Output of a DFT surrogate for materials that may not exist:

formula  functional  unrelaxed work of separation [J/m²]
Ni(100)/ML BiOBr contact  ML-r2SCAN+rVV10  0.70
Nb₂CS₂/ML WSSe (Se side down) contact  ML-r2SCAN+rVV10  0.36
monolayer SnSe2 on TiN(100)  ML-r2SCAN+rVV10  1.16
monolayer arsenene on Pt(111)  ML-r2SCAN+rVV10  1.91
Fe(110)/ML SnSe₂ contact  ML-r2SCAN+rVV10  5.06
Bi(0001)/ML HfS₂ contact  ML-r2SCAN+rVV10  0.29
monolayer MoSSe (Se side down) on Ti(10-11)  ML-r2SCAN+rVV10  2.58
monolayer PtSe2 on AuAl2(111)  ML-r2SCAN+rVV10  0.91